## W4BeN2 [Cmcm]
ML-DFT-r2SCAN results
resistivity at 300 K: 47 μΩ cm

## YIr2/InAlAs2(110) stack
ML-DFT-r2SCAN results
interface energy: 0.48 J/m²

## PtO2S2 [C2/m], H at an interstitial site (H_i)
ML-r2SCAN+rVV10 with HSE06 band edges results
remark: further charges may be stable
transition level above valence band (+1/0): 1.24 eV

## La15C19 [P4/mnc]
ML-DFT-r2SCAN results
bulk modulus: 82 GPa

## TiNbC2 [P4/mmm], C/Nb site exchange, charge: 0
ML-DFT-r2SCAN results
energy to exchange two nearby atoms: 13.13 eV

## Pd [Fm-3m], dilute Ag impurity
ML-DFT-r2SCAN results
heat of solution from its element: -0.01 eV

## SrCdSb2(1 0 0) surface [Pnma]
ML-r2SCAN+rVV10 results
work function: 3.86 eV

## ordered Ge0.5Si0.5Se2 [P-42m], Cl replacing Se (ClSe)
ML-DFT-HSE06 results
remark: further charges may be stable
transition level above valence band (0/-1): 1.07 eV

## FrTl3Cd4Cl12 [Pm], (11-1) surface
ML-r2SCAN+rVV10 results
surface energy: 0.33 J/m²

## CrInTe4(1 0 0) surface [C2/m]
ML-DFT-r2SCAN results
surface energy: 0.17 J/m²

## SnSe [Cmcm], Sn/Se site exchange, charge: 0
ML-DFT-r2SCAN results
energy to exchange two nearby atoms: 2.32 eV

## AcSnGe [P-62m]
ML-DFT-r2SCAN results
resistivity at 300 K: 62 μΩ cm

## BaCoO2 [Cmcm]
ML-DFT-r2SCAN results
bulk modulus: 88 GPa

## Th2AgAu3 [P6/mmm], neutral Ag vacancy (VAg), Ag-rich conditions
ML-DFT-PBEsol results
formation energy: 1.14 eV

## MgAl5S8 [R-3m]
ML-r2SCAN, from the Fermi surface results
mean plasma frequency: 2.92 eV

## glassy Si0.8N0.2:H (40 at.% H, ρ = 2.000 g/cm³)
ML-DFT-r2SCAN results
remark: a learned potential made the glass
static dielectric constant: 9.1

## KPr(SO4)2 [Pnna]
ML-DFT-r2SCAN results
remark: without LO-TO splitting
highest zone-center phonon frequency: 1248 cm⁻¹

## La8Zr2Ga [Immm]
ML-DFT-r2SCAN results
bulk modulus: 34.2 GPa

## MgSrO2 [Cm]
ML-r2SCAN+U, with HSE06's ε∞ results
static dielectric constant: 11.1

## ML GeS contacted by CoSi2(111)
ML-r2SCAN+rVV10 with HSE06 band edges results
remark: this method failed a lab check
electron barrier: 1.29 eV

## ZrPt on amorphous Al2O3
ML-DFT-r2SCAN results
remark: a learned potential made the glass
unrelaxed work of separation: 2.86 J/m²

## ZnIn2CrO6 [P1], Cr/In site exchange, charge: 0
ML-DFT-r2SCAN results
energy to exchange two nearby atoms: 0.49 eV

## interface of ZnxCd1−xSe (x = 0.5) with AlxGa1−xAs (x = 0.6875), pseudomorphic on GaAs(001)
ML-HSE06 + SOC results
remark: this method failed a lab check
hole barrier from the first layer into the second: -0.46 eV

## PrRh4B4(1 2 1) surface [P4_2/n]
ML-DFT (LDA) results
work function: 4.69 eV